Learned estimates of DFT results (not first-principles results)

With ML-r2SCAN+rVV10 with HSE06 band edges, we obtain for rhombohedral ZnPtF<sub>6</sub> (12-32) covered by orthorhombic dicobalt silicide (100) (remark: this method failed a lab check) a Φ<sub>Bn</sub> of 1.23 eV.
Calculations on monoclinic Sn<sub>2</sub>CoLu<sub>2</sub> in No. 12 with ML-DFT (r2SCAN) yield a shear modulus G of 44.8 GPa.
With ML-r2SCAN+rVV10 with HSE06 band edges, we obtain for nickel (111) on a lithium gallate (010) (β-NaFeO2 structure) substrate a Φ<sub>Bn</sub> of 1.68 eV.
With ML-r2SCAN+rVV10, we obtain for cubic scandium nitride (100) deposited on hexagonal vanadium phosphide (10-10) (remark: this method failed a lab check) a work of interfacial separation of 0.80 J/m^2.
Calculations on the Li<sub>Mg</sub> defect in trigonal Nb<sub>2</sub>Mg<sub>4</sub>O<sub>9</sub> in No. 165 with ML-DD-RSH-CAM (remark: further charges may be stable) yield a charge-state transition level (0/−1) referenced to the VBM of 1.94 eV.
Calculations on tetragonal Zn<sub>3</sub>AuLa<sub>4</sub> in No. 123 with ML-DFT (r2SCAN) yield a plasma energy of 3.72 eV.
Calculations on the Si<sub>1−x</sub>Ge<sub>x</sub> (x = 0.9375)–silicon heterointerface, coherently strained to (001)-oriented Ge with ML-HSE06 + spin-orbit coupling (remark: this method failed a lab check) yield a ΔE<sub>v</sub> (first layer relative to the second layer) of 0.48 eV.
Calculations on a neutral Te vacancy in RbAg3Te2 in C2/m (Te-rich) with ML-r2SCAN+rVV10 yield an E<sub>f</sub> of 1.77 eV.
Calculations on trigonal Ca<sub>2</sub>SrCs<sub>3</sub>F<sub>9</sub> in No. 164 with ML-DFT (r2SCAN) yield an average electron effective mass of 0.49 m_e.
Calculations on a dilute Rh solute in Mn in Im-3m with ML-DFT (r2SCAN) yield a ΔH<sub>sol</sub> (elemental solute reference) of -0.89 eV.
Calculations on monoclinic Sn<sub>5</sub>Ca<sub>6</sub>Sr<sub>4</sub>As<sub>5</sub>P<sub>5</sub> in No. 10 with ML-r2SCAN+rVV10 yield a hole effective mass m<sub>h</sub>* of 0.53 m_e.
With ML-HSE06 + spin-orbit coupling, we obtain for Zn0.375Cd0.625Se/Al0.0625Ga0.9375Sb on InP(001) (remark: this method failed a lab check) a ΔE<sub>c</sub> (second layer relative to the first layer) of 0.73 eV.